Calculated results with some random noise added

When an empty O lattice site as a nearest neighbour of the O vacancy in HfO2 in Pca21 is calculated with approximate HSE06, the neutral-state association energy is 0.42 eV.

When the N_i defect with C at a site normally held by Si as its nearest neighbour in diamond cubic Si in Fd-3m is calculated with approximate HSE06, the binding energy (positive if they attract) (Fermi level at the valence band's top) is 1.13 eV.

When B on C's site next to interstitial F in 4H-SiC is calculated with approximate HSE06, the binding energy associated with B_C(-1) + F_i(+1) → B_C–F_i(0) is 2.1 eV.

When Si on Hf's site next to interstitial H in Hf0.5Zr0.5O2 in hafnia's polar orthorhombic form, with Hf and Zr in alternate (001) planes is calculated with approximate HSE06, the E_B (neutral) is 1.4 eV.

We ran approximate HSE06 on the Y_Al-H_i pair in α-Al2O3 and found that its binding energy of the -1 complex is 0.31 eV.

We ran approximate HSE06 on C on N's site next to P on N's site in wurtzite GaN in P63mc and found that its E(0/-1) − E_VBM is 0.99 eV.

When lanthanum in place of one zirconium atom next to a magnesium atom occupying a zirconium site in monoclinic ZrO2 is calculated with approximate HSE06 (remark: the host may rearrange around La_Zr–Mg_Zr(-1)), the (-1/-3) level measured from the valence band maximum is 1.72 eV.

We ran approximate HSE06 on the Hf-on-Y substitution immediately neighbouring an extra H atom between lattice sites in bixbyite Y2O3 and found that its equilibrium binding energy at the host's own trapped hole's level is -0.75 eV.

We ran approximate HSE06 on the nearest-neighbour configuration of the B-on-Al substitution and the O-on-N substitution in 2H-AlN and found that its complex binding energy for total charge -1 is 0.97 eV.

We ran approximate HSE06 on interstitial H beside F replacing an O atom in α-quartz GeO2 and found that its (+2/0) level measured from the valence band maximum is 3.46 eV.

We ran approximate HSE06 on a complex of C occupying one O site and one As atom in place of a host Si atom at nearest-neighbour separation in α-quartz SiO2 (remark: As_Si–C_O can rearrange into a lower defect) and found that its binding energy (positive if they attract) (As_Si(-1) + C_O(0) → As_Si–C_O(-1)) is 2.55 eV.

We ran approximate HSE06 on a complex of copper on the zinc site and a H_i interstitial in wurtzite ZnO and found that its charge-conserving binding energy for Cu_Zn(0) + H_i(+1) + e⁻ → Cu_Zn–H_i(0) is 1 eV.

When the Pt interstitial carrying total charge +1 in InP (zinc-blende, unpaired electrons: 1) is calculated with approximate r2SCAN, the diffusion barrier (in all three dimensions) is 0.8 eV.